A fitted model's guesses

At the ML-r²SCAN level, amorphous SiO2/HfO2 with an oxide layer of 50% La and 50% Na, at 10.9×10¹⁴ cations/cm² (remark: a learned potential made the glass; this method failed a lab check; the HfO2 is largely crystalline) shows a shift in threshold voltage of -1.20 V.

According to ML-r2SCAN with HSE06 band edges, interstitial P in CaZn2P2 (P-3m1) (in the growth that favours it most) (remark: further charges may be stable) has a defect formation enthalpy with the Fermi energy at midgap of 2.8 eV.

According to ML-r2SCAN+rVV10, As4H24Pt3C24N8 (P-1) has a valence-band hole effective mass of 3.0 m_e.

At the ML-r2SCAN+U level, antimony trioxide (Sb<sub>2</sub>O<sub>3</sub>) (No. 45) shows a bulk modulus B of 21 GPa.

At the ML-r²SCAN level, Ti<sub>6</sub>In<sub>3</sub>Te<sub>4</sub>As (No. 8) shows a resistivity ρ at 300 K of 118 micro-ohm cm.

At the ML-r2SCAN+U on a learned potential's paths level, migration of the oxygen interstitial in BiFe<sub>3</sub>O<sub>6</sub> (No. 7) (ion charge: -2, path: the easiest) shows a migration barrier E<sub>m</sub> of 1.1 eV.

At the ML-r2SCAN+rVV10 level, Bi<sub>7</sub>IrAs<sub>8</sub>S<sub>24</sub> (No. 1) shows a valence-band hole effective mass of 2.3 m_e.

At the ML-r2SCAN with HSE06's shift level, melt-quenched amorphous La–Hf–O–N (39.6 at.% La, 4.9 at.% Hf, 28.3 at.% O and 27.2 at.% N) (remark: a learned potential made the glass; this method failed a lab check) shows an estimated Tauc-plot optical bandgap of 2.7 eV.

At the ML-r2SCAN+rVV10 level, TlCd<sub>3</sub>O(OH)<sub>4</sub>F<sub>3</sub> (No. 1) shows a valence-band hole effective mass of 4 m_e.

At the ML model of the study of adsorption in HSE06+D4 (starting from r2SCAN+rVV10's structures) level, a TiIr<sub>5</sub>Ga<sub>2</sub>(110) slab (No. 139) shows an O adsorption energy (HSE06+D4) of -0.3 eV.

At the ML model of a dielectric-dependent hybrid+SOC level, the interface of NaTaO<sub>3</sub> with KTaO<sub>3</sub> (substrate: PbSnO<sub>3</sub>(001)) (remark: this method failed a lab check) shows a valence band step from KTaO<sub>3</sub> to NaTaO<sub>3</sub> of 0.0 eV.

At the ML-r2SCAN+rVV10 level, a face-centered cubic Al(100)/orthorhombic Sr<sub>2</sub>Si(100) junction, coincidence cell 2 (remark: this method failed a lab check) shows a work per unit area to separate the interface into two free surfaces of 1.1 J m⁻².